Machine-learning estimates, not calculations

Formula & Space group & System & Functional & Remark & Result \\
\hline
InGaAs2 & - & Pd(i)^+1, ordered zinc-blende & ML-estimated r2SCAN & - & migration barrier 0.28 eV \\
α-GaN & - & nearest-neighbor pair of a Mn_i interstitial and a Be_i interstitial & ML-HSE06 & shallow levels aren't counted & depth of the +3/+2 level below the CBM 1.88 eV \\
c-Si & - & Pd on Si's site next to interstitial Na & ML-HSE06 & shallow levels aren't counted & +1/0 level relative to the VBM 0.52 eV \\
monoclinic HfO2 & P21/c & Nb on Hf's site next to interstitial Li & ML-predicted HSE06 & shallow levels aren't counted & transition level for -1/-2 relative to the VBM 5.66 eV \\
wurtzite ZnO & - & complex of the C interstitial and the Ga_Zn substitutional defect at nearest-neighbour separation & ML-estimated HSE06 & - & binding energy of the pair in charge state +3 -1.18 eV \\
alpha-Al2O3 & R-3c & Fe at an Al site paired with a vacancy on the Al site & ML-HSE06 & shallow levels aren't counted & transition level above valence band (-1/-2) 1.89 eV \\
c-In2O3 & - & vacant In site directly beside the Re_In substitutional defect & ML-HSE06 & - & binding energy (positive if they attract) (Fermi level at the host's own trapped hole's level) -0.09 eV \\
beta-Si3N4 & - & Ge_Si-Na_i pair & ML-estimated HSE06 & shallow levels aren't counted & depth of the +1/-1 level below the CBM 1.99 eV \\